Machine-learning estimates, not calculations

At the estimated r2SCAN+rVV10 level, TiAl(101) in contact with Sc-ended ScB2(11−21) (remark: this method has passed no lab check, and failed one on pairs that react) shows a work of separation W_sep of 2.18 J/m2.

According to estimated r2SCAN+rVV10, monoclinic GaTe(20-1) covered by fcc Pd(111) (remark: this method failed a lab check: work of separation) has a work of separation W_sep of 1.12 J/m2.

According to estimated r2SCAN+rVV10, half-Heusler LiZnN(100) covered by cubic Ta3Al2C(110) (remark: this method failed a lab check: work of separation) has a work of separation W_sep of 2.79 J/m2.

At the estimated r2SCAN+rVV10 level, cubic TaC(100) covered by trigonal Sc2C(01-11) shows a work of separation W_sep of 3.39 J/m2.

According to estimated r2SCAN+rVV10, c-BN(110) covered by rhombohedral NaInSe2(01-12) has a work of separation W_sep of 0.26 J/m2.

According to estimated r2SCAN+rVV10, Ce(111) in contact with brookite-structured TiO2(110) (remark: this method failed a lab check: a work of adhesion's change between two substrates) has a work of separation W_sep of 2.57 J/m2.

At the estimated r2SCAN+rVV10 level, cubic PbTe(100) covered by MoSi2-type TaNi2(001) (remark: this method failed a lab check: work of separation) shows a work of separation W_sep of 2.18 J/m2.

According to estimated r2SCAN+rVV10, hexagonal Ta2AlC(0001) covered by WC-type ZrTe(10-11) has a work of separation W_sep of 3.47 J/m2.